Estimates for ideal, clean interfaces

At the ML-r²SCAN+rVV10 level, VTc (100) on top of Ni2In3 (0001) shows a work of separation of 3.08 J/m².
At the ML-r²SCAN+rVV10 level, Pt(001) on WSi2(001) (molybdenum disilicide structure) (remark: this method has passed no lab check, and failed one on pairs that react) shows a work of separation of 5.25 J/m².
At the ML-r²SCAN+rVV10 level, HoRh (110) on top of Ta (100) shows a work of separation of 3.7 J/m².
According to ML-r²SCAN+rVV10, Nb3Al2C (100) on top of AlF3 (01-12) (remark: this method failed a lab check: work of separation) has a work of separation of 1.07 J/m².
According to ML-r²SCAN+rVV10, PdSi (111) on top of IrO2 (110) has a work of separation of 2.93 J/m².
At the ML-r²SCAN+rVV10 level, YB2 (10-11) on top of KO (110) (remark: this method failed a lab check: work of separation) shows a work of separation of 2.36 J/m².
At the ML-r²SCAN+rVV10 level, In(101) on Ti2N(110) (anti-rutile structure) (remark: this method has passed no lab check, and failed one on pairs that react) shows a work of separation of 2.73 J/m².
According to ML-r²SCAN+rVV10, Pnma BaCu2Se2(001) on Pnnm CaCl2(010) has a work of separation of 0.62 J/m².
At the ML-r²SCAN+rVV10 level, Nb4O5 (100) on top of Sc2Se3 (001) (remark: this method failed a lab check: work of separation) shows a work of separation of 1.68 J/m².
According to ML-r²SCAN+rVV10, Ibam Ba2ZnBi2(110) on P63/m Si3N4(11-20) has a work of separation of 1.82 J/m².
According to ML-r²SCAN+rVV10, ZrSiS (001) on top of PbClF (001) (remark: this method failed a lab check: work of separation) has a work of separation of 0.25 J/m².
At the ML-r²SCAN+rVV10 level, Ag (111) on top of TiSi2 (010) [Cmcm] shows a work of separation of 2.31 J/m².
At the ML-r²SCAN+rVV10 level, ScSb (100) on top of ScAl3 (110) shows a work of separation of 1.63 J/m².
At the ML-r²SCAN+rVV10 level, CrB (010) on top of Pd13Te3 (100) shows a work of separation of 3.86 J/m².
According to ML-r²SCAN+rVV10, CoSn (10-10) on top of ThN (100) has a work of separation of 2.26 J/m².
At the ML-r²SCAN+rVV10 level, PrH2 (110) on top of AuSn (0001) shows a work of separation of 1.94 J/m².